Machine-learning estimates, not calculations

compound; symmetry; system; theory; remark; result
ZrO2; P42/nmc; C migration by the vacancy mechanism, tetragonal, on O's site, paired with a vacancy of O, charge -2; estimated HSE06; -; migration barrier 2.72 eV
cubic Cu2O; Pn-3m; Co at an interstitial site adjacent to a Ti-for-Cu substitution (Co_i–Ti_Cu); ML-predicted HSE06; -; binding energy E_b for (Ti_Cu–Co_i)⁺¹ formed from Ti_Cu⁺¹ + Co_i⁰ (energy cost of separating the pair) 0.3 eV
rutile GeO2; P42/mnm; Be on Ge's site next to C on O's site; ML-predicted HSE06; -; binding energy E_b for (Be_Ge–C_O)⁺² formed from Be_Ge⁻² + C_O⁺⁴ (energy cost of separating the pair) 4.89 eV
bixbyite Y2O3; -; Nb hopping between interstitial positions, q=+3; ML-predicted r²SCAN; -; migration barrier 2.12 eV
zinc-blende ZnTe; -; vacancy-assisted diffusion of substitutional Ta on Zn sites, q=+1; surrogate r²SCAN; -; migration barrier 1.61 eV
monoclinic HfZrO4; Pc; In-for-Hf substitution adjacent to a C-for-O substitution (In_Hf–C_O), chemically ordered alloy; estimated HSE06; -; binding energy E_b for E_F = E_v + E_g/2 (energy cost of separating the pair) 1.35 eV
wurtzite AlN; -; Sc-for-Al substitution adjacent to a K-for-Al substitution (Sc_Al–K_Al); ML-estimated HSE06; shallow levels aren't counted; ε(+1/0) − E_v 0.6 eV
tetragonal HfSiO4; I4_1/amd; H at an interstitial site adjacent to a Ba-for-Si substitution (H_i–Ba_Si); estimated HSE06; shallow levels aren't counted; ε(+3/+2) − E_v 0.13 eV
beta-Ga2O3; -; vanadium at an interstitial site adjacent to a Si-for-Ga substitution; estimated HSE06; -; binding energy E_b for (Si_Ga–vanadium_i)⁺¹ formed from Si_Ga⁺¹ + vanadium_i⁰ (energy cost of separating the pair) 0.02 eV
4H-SiC; -; O at an interstitial site adjacent to a S-for-Si substitution (O_i–S_Si); estimated HSE06; -; binding energy E_b for (S_Si–O_i)⁺² formed from S_Si⁺² + O_i⁰ (energy cost of separating the pair) 0.56 eV
wurtzite GaN; -; F at an interstitial site adjacent to a Ba-for-Ga substitution (F_i–Ba_Ga); ML-predicted HSE06; -; binding energy E_b for neutral pair from neutral constituents (energy cost of separating the pair) 1.59 eV
monoclinic InGaZnO4; P2/m; Y-for-In substitution adjacent to a Sn-for-In substitution (Y_In–Sn_In), chemically ordered alloy; ML-HSE06; -; binding energy E_b for E_F = E_v + E_g/2 (energy cost of separating the pair) 0.04 eV
theta-Al2O3; -; S-for-O substitution adjacent to a F-for-O substitution (S_O–F_O); ML-estimated HSE06; -; binding energy E_b for (F_O–S_O)⁻¹ formed from F_O⁻¹ + S_O⁰ (energy cost of separating the pair) 0.78 eV
cubic BN; F-43m; missing B atom adjacent to a F-for-N substitution (v_B–F_N); ML-HSE06; -; binding energy E_b for p-type limit, E_F = E_v (energy cost of separating the pair) 1.84 eV
diamond cubic Si; -; Cr at an interstitial site adjacent to a substitutional S impurity (Cr_i–S_Si); estimated HSE06; shallow levels aren't counted; ε(+2/+1) − E_v 0.1 eV
monoclinic HfO2; P21/c; Ti on Hf's site next to interstitial Mn; ML-HSE06; shallow levels aren't counted; ε(0/-1) − E_v 3.81 eV
wurtzite ZnO; -; vacancy-assisted diffusion of substitutional Fe on Zn sites, q=-3; ML-HSE06; -; migration barrier 1.27 eV
zinc-blende GaAs; -; Cl-for-As substitution adjacent to a B-for-Ga substitution (Cl_As–B_Ga); surrogate HSE06; -; binding energy E_b for neutral pair from neutral constituents (energy cost of separating the pair) 0.32 eV
C-type Sc2O3; -; Li at an interstitial site adjacent to a Hf-for-Sc substitution (Li_i–Hf_Sc); ML-estimated HSE06; -; binding energy E_b for (Hf_Sc–Li_i)⁰ formed from Hf_Sc⁻¹ + Li_i⁺¹ (energy cost of separating the pair) 0.61 eV
zircon (ZrSiO4); -; Sn-for-Zr substitution adjacent to an Ag-for-Zr substitution (Sn_Zr–Ag_Zr); estimated HSE06; -; binding energy E_b for (Ag_Zr–Sn_Zr)⁻¹ formed from Ag_Zr⁻¹ + Sn_Zr⁰ (energy cost of separating the pair) 0.15 eV
sinoite (Si2N2O); -; Li at an interstitial site adjacent to a B-for-Si substitution (Li_i–B_Si); ML-HSE06; shallow levels aren't counted; ε(+1/0) − E_v 0.34 eV
diamond-cubic Ge; Fd-3m; Li at an interstitial site adjacent to a substitutional Bi impurity (Li_i–Bi_Ge); ML-HSE06; -; binding energy E_b for E_F = E_v + E_g/2 (energy cost of separating the pair) -0.28 eV
beta-Si3N4; -; C-for-N substitution adjacent to a C-for-N substitution (C_N–C_N); ML-predicted HSE06; -; binding energy E_b for (C_N–C_N)⁺¹ formed from C_N⁰ + C_N⁺¹ (energy cost of separating the pair) 0.71 eV
bixbyite In2O3; Ia-3; Cr at an interstitial site adjacent to a Si-for-In substitution (Cr_i–Si_In); estimated HSE06; -; binding energy E_b for neutral pair from neutral constituents (energy cost of separating the pair) 0.84 eV